| formula | theory | remark | result |
|---|---|---|---|
| KTa$_{0.75}$Nb$_{0.25}$O$_{3}$/LaAlO$_{3}$ heterojunction grown on GdScO$_{3}$(001) | an ML model of a dielectric-dependent hybrid + SOC | this method failed a lab check | conduction band offset (LaAlO$_{3}$ relative to KTa$_{0.75}$Nb$_{0.25}$O$_{3}$) 1.99 eV |
| LaAl$_{0.25}$In$_{0.75}$O$_{3}$/K$_{0.5}$Ag$_{0.5}$NbO$_{3}$ heterojunction grown on SrSnO$_{3}$(001) | an ML model of a dielectric-dependent hybrid + SOC | this method failed a lab check | conduction band offset (K$_{0.5}$Ag$_{0.5}$NbO$_{3}$ relative to LaAl$_{0.25}$In$_{0.75}$O$_{3}$) -2.41 eV |